Task: estimate the ML-r²SCAN result for CeMgAl (P-62m).
Answer: universal elastic anisotropy index 0.4

Q: What does ML-r²SCANh give for K3AlO3 (C2/m)?
A: The average volume per atom is 17 Å3/atom.

Q: What does ML-r²SCAN give for Pt3Sn4 (C2/m)?
A: The volume-normalized absorption cross section of a small nanosphere in water (700–1350 nm) is 5.1 μm²/μm³.

Q: What does ML-r²SCAN give for Y2AgGeSi (C2/m)?
A: The bulk modulus under hydrostatic loading is 87 GPa.

Q: What does ML-r²SCAN+rVV10 give for Ba3Ag2Te4 (C2/m) (300 K)?
A: The c-axis lattice thermal conductivity is 0.7 W/mK.

Task: estimate the ML-r²SCAN result for Mg2AlSn2 (P4/mbm).
Answer: imaginary part of the dielectric constant at a wavelength of 633 nm 36

Task: estimate the ML-r²SCAN result for GdZrSi (P4/nmm).
Answer: ratio of bulk to shear moduli (K/G) 1.8

Task: estimate the ML-r²SCAN result for Ta14Ti5CrFe12Pb4 (P4/mmm).
Answer: interband ε2 at 0.75 eV 41